Task: estimate the ML-DFT-r2SCAN result for DyCo2Al2 (space group I4/mmm).
Answer: room-temperature resistivity 19 micro-ohm cm

Q: What does ML-DFT-r2SCAN give for monoclinic TiCu3Si4 (space group P2_1/m)?
A: The room-temperature resistivity is 24 micro-ohm cm.

Task: estimate the ML-DFT-PBEsol result for orthorhombic NaLiTh4Te3S3 (space group Amm2).
Answer: room-temperature resistivity 65 micro-ohm cm

Task: estimate the ML-DFT-r2SCAN result for orthorhombic BaPtB2 (space group Cmcm).
Answer: room-temperature resistivity 42 micro-ohm cm

Task: estimate the ML-DFT-r2SCAN result for Fe6SnGe (space group P-6m2).
Answer: room-temperature resistivity 29 micro-ohm cm

Q: What does ML-DFT-r2SCAN give for SrGe (space group Cmcm)?
A: The room-temperature resistivity is 42 micro-ohm cm.

Q: What does ML-DFT-r2SCAN give for Na3Mn8Cu4Sb6 (space group Pmm2)?
A: The room-temperature resistivity is 93 micro-ohm cm.

Task: estimate the ML-DFT-PBEsol result for rhombohedral Zn3Al4O (space group R-3m).
Answer: room-temperature resistivity 13 micro-ohm cm

Q: What does ML-DFT-PBEsol give for orthorhombic Ti2TaSi6 (space group C222)?
A: The room-temperature resistivity is 15 micro-ohm cm.

Q: What does ML-DFT-PBEsol give for monoclinic Li2CeSnS4 (space group C2/m)?
A: The room-temperature resistivity is 94 micro-ohm cm.

Q: What does ML-DFT-r2SCAN give for monoclinic Cu3WSe5 (space group Cm)?
A: The room-temperature resistivity is 117 micro-ohm cm.

Task: estimate the ML-DFT-PBEsol result for trigonal dicobalt carbide (space group P312).
Answer: room-temperature resistivity 49 micro-ohm cm

Task: estimate the ML-PBEsol with spin–orbit coupling result for cubic HfW2 (space group Fd-3m).
Answer: room-temperature resistivity 12 micro-ohm cm

Task: estimate the ML-DFT-r2SCAN result for cubic SrAu5 (space group F-43m).
Answer: room-temperature resistivity 36 micro-ohm cm

Q: What does ML-DFT-r2SCAN give for La2Sn2S3 (space group P4mm)?
A: The room-temperature resistivity is 35 micro-ohm cm.

Task: estimate the ML-DFT-r2SCAN result for NbWNi14 (space group P4/mmm).
Answer: room-temperature resistivity 34 micro-ohm cm

Task: estimate the ML-PBEsol with spin–orbit coupling result for monoclinic BaAgN (space group C2/m).
Answer: room-temperature resistivity 52 micro-ohm cm

Q: What does ML-DFT-r2SCAN give for orthorhombic MnNi14Zn (space group Amm2)?
A: The room-temperature resistivity is 6 micro-ohm cm.

Task: estimate the ML-DFT-r2SCAN result for YNiGe2 (space group I4/mmm).
Answer: room-temperature resistivity 32 micro-ohm cm

Q: What does ML-DFT-r2SCAN give for orthorhombic La2PtGe3 (space group Fmmm)?
A: The room-temperature resistivity is 74 micro-ohm cm.

Task: estimate the ML-DFT-r2SCAN result for monoclinic Ti9Al4Ge6C6 (space group C2/m).
Answer: room-temperature resistivity 34 micro-ohm cm

Task: estimate the ML-PBEsol with spin–orbit coupling result for FeCoPt (space group P63/mmc).
Answer: room-temperature resistivity 7 micro-ohm cm

Q: What does ML-DFT-r2SCAN give for monoclinic Ni2MnSe3 (space group P2_1/m)?
A: The room-temperature resistivity is 85 micro-ohm cm.

Q: What does ML-DFT-r2SCAN give for Zr2GaSi3 (space group Amm2)?
A: The room-temperature resistivity is 22 micro-ohm cm.